# Machine-learning estimates for real and hypothetical materials (not first-principles results)

Calculations on the V(O) defect in rhombohedral SrLa₂B₂O₇ in R32, no. 155 with ML-r2SCAN with HSE06 band edges (remark: further charges may be stable) yield a transition level above valence band (+1/0) of 3.86 eV.
With ML-r2SCAN with HSE06 band edges, we obtain for the Tb(Mg) defect in rhombohedral MgSiO₃ in R3̄, no. 148 (remark: further charges may be stable; 4f levels left out) a transition level above valence band (+1/0) of 7.23 eV.
Calculations on Al on Zn's site in Zn2V2O7 in C2/c with ML-r2SCAN with HSE06 band edges (remark: further charges may be stable) yield a transition level above valence band (+1/0) of 3.12 eV.
Calculations on the P(Ga) defect in orthorhombic GaP₃O₉ in Pmmm, no. 47 with ML-HSE06 (remark: further charges may be stable) yield a transition level above valence band (+1/0) of 3.62 eV.